- NbTc gate on a-HfO2: ML-r2SCAN (remark: a learned potential made the glass) work of separation W_sep without relaxation 2.9 J/m2
- bilayer CoGeS3: ML-r2SCAN+rVV10 (remark: this method failed a lab check) separation work 0.30 J/m2